1. MnMgCl6 (space group C2): ML-DFT-HSE06 estimated band-gap energy 2.18 eV
2. C2H6N3O4AsS (space group Cc): ML-DFT-HSE06 estimated band-gap energy 4.87 eV
3. CsGaUO10P2 (space group P-1): ML-DFT-HSE06 estimated band-gap energy 4.41 eV
4. double perovskite Sc2MnNiO6: ML-DFT-HSE06 estimated band-gap energy 3.30 eV
5. C18H26F12MgCu2P2Se2 (space group P-1): ML-DFT-HSE06 estimated band-gap energy 3.64 eV
6. MgAg3Na3Br8 (space group R-3m): ML-DFT-HSE06 estimated band-gap energy 3.73 eV
7. ZnMg2BaSe4 (space group Cmcm): ML-DFT-HSE06 estimated band-gap energy 2.63 eV
8. PaYSr2N4 (space group P2/m): ML-DFT-HSE06 estimated band-gap energy 1.74 eV